Crystal; Symmetry; Functional; Onset of direct absorption at 1 per μm [eV]
TlScSiSeS3; P212121; ML-r2SCAN shifted to the HSE06 gap; 3.00